Estimated by a model fitted to DFT

Task: estimate the surrogate r²SCAN+rVV10 result for the cubic LaPt2(100)/hexagonal AuSn(10-10) interface.
Answer: W_sep 2.44 J/m2

Task: estimate the surrogate r²SCAN+rVV10 result for I4/mcm Fe2B(211) on Pm-3m YbPd(111).
Answer: W_sep 2.58 J/m2

Q: What does surrogate r²SCAN+rVV10 give for the hexagonal AlB2(0001)/orthorhombic PtSi(100) interface?
A: The W_sep is 2.71 J/m2.

Task: estimate the surrogate r²SCAN+rVV10 result for the B2 LiTl(100)/tetragonal BaHfN2(001) interface (remark: this method failed a lab check: work of separation).
Answer: W_sep 0.69 J/m2